Surrogate-model predictions

- zinc-blende GaAs (F-43m), C on As's site next to Ga on As's site: estimated DFT-HSE06 pairing energy (positive if bound) for C_As′ + Ga_As′ -> (C_As–Ga_As)′′ -0.11 eV
- HfSiO4 (I41/amd), La_Hf-Fe_i complex: ML-DFT-HSE06 pairing energy (positive if bound) for La_Hf′ + Fe_i^{•••} -> (La_Hf–Fe_i)^{••} 1.56 eV